Values estimated by a neural network for known or invented materials (not calculations)

ML-HSE06 run on amorphous Sb–Te–Se (29 at.% Sb, 46 at.% Te and 25 at.% Se) (remark: a learned potential made the glass) finished: estimated E_gap (excl. tail states) = 1.2 eV
ML-r²SCAN+D3 run on amorphous Ge–As–Sb–Te (16 at.% Ge, 35 at.% As, 37 at.% Sb and 12 at.% Te) (remark: a learned potential made the glass) finished: estimated E_gap (excl. tail states) = 1.0 eV
ML-HSE06 run on amorphous SiScOx (Si:Sc = 97:3) (remark: a learned potential made the glass) finished: estimated band gap (tail states included) = 6.3 eV
ML-HSE06 run on amorphous Ga–As–Sb–Se (8 at.% Ga, 12 at.% As, 14 at.% Sb and 66 at.% Se) (remark: a learned potential made the glass) finished: estimated E_gap (excl. tail states) = 1.8 eV
ML-r2SCAN run on amorphous Si55Ta35Sc10 oxide (remark: a learned potential made the glass) finished: estimated band gap (tail states included) = 4.0 eV
ML-r2SCAN run on amorphous Si74Al26 oxynitride with 40% N (remark: a learned potential made the glass) finished: estimated band gap (tail states included) = 3.7 eV
ML-r2SCAN run on amorphous Al0.53Si0.37Y0.06Sr0.04Ox (remark: a learned potential made the glass) finished: estimated band gap (tail states included) = 4.4 eV
ML-r²SCAN+D3 run on amorphous Ga–Sb–Te–Se (12 at.% Ga, 28 at.% Sb, 40 at.% Te and 20 at.% Se) (remark: a learned potential made the glass) finished: estimated E_gap (excl. tail states) = 1.2 eV
ML-HSE06 run on amorphous Si0.52La0.36Sc0.12Ox (remark: a learned potential made the glass) finished: estimated band gap (tail states included) = 5.8 eV
ML-HSE06 run on amorphous Ge–Si–S (16 at.% Ge, 21 at.% Si and 63 at.% S) (remark: a learned potential made the glass) finished: estimated E_gap (excl. tail states) = 3.2 eV
ML-r2SCAN run on amorphous Si-Y-La-O-N (cation ratio Si:Y:La = 61:34:5, N/(N+O) = 0.26) (remark: a learned potential made the glass) finished: estimated band gap (tail states included) = 3.6 eV
ML-r2SCAN run on amorphous Si50Mg36Y14 oxide (remark: a learned potential made the glass) finished: estimated band gap (tail states included) = 4.5 eV
ML-HSE06 run on amorphous Se97Sc3 oxynitride with 33% N (remark: a learned potential made the glass) finished: estimated band gap (tail states included) = 3.2 eV
ML-HSE06 run on amorphous Si–Sb–Se (15 at.% Si, 13 at.% Sb and 72 at.% Se) (remark: a learned potential made the glass) finished: estimated E_gap (excl. tail states) = 2.2 eV
ML-r2SCAN run on amorphous Al0.62Si0.25Ta0.13Ox (remark: a learned potential made the glass) finished: estimated band gap (tail states included) = 4.0 eV
ML-r²SCAN+D3 run on amorphous Ga–As–Se (13 at.% Ga, 31 at.% As and 56 at.% Se) (remark: a learned potential made the glass) finished: estimated E_gap (excl. tail states) = 1.6 eV
ML-r2SCAN run on amorphous Al75Si14Y11 oxide (remark: a learned potential made the glass) finished: estimated band gap (tail states included) = 4.3 eV
ML-r2SCAN run on amorphous Ta42Ge30La18Y10 oxide (remark: a learned potential made the glass) finished: estimated band gap (tail states included) = 3.9 eV
ML-HSE06 run on amorphous Si0.51Mg0.3Sc0.19Ox (remark: a learned potential made the glass) finished: estimated band gap (tail states included) = 5.6 eV
ML-HSE06 run on amorphous Ga–As–Se (65 at.% Ga, 10 at.% As and 25 at.% Se) (remark: a learned potential made the glass) finished: estimated E_gap (excl. tail states) = 2.0 eV
ML-r2SCAN run on amorphous Si-Ta-O-N (cation ratio Si:Ta = 54:46, N/(N+O) = 0.08) (remark: a learned potential made the glass) finished: estimated band gap (tail states included) = 3.2 eV
ML-r2SCAN run on amorphous Si51Y26Al23 oxynitride with 15% N (remark: a learned potential made the glass) finished: estimated band gap (tail states included) = 3.9 eV
ML-HSE06 run on amorphous Si87Sr13 oxynitride with 35% N (remark: a learned potential made the glass) finished: estimated band gap (tail states included) = 4.4 eV
ML-HSE06 run on amorphous Mg0.59Si0.35Ti0.06Ox (remark: a learned potential made the glass) finished: estimated band gap (tail states included) = 4.8 eV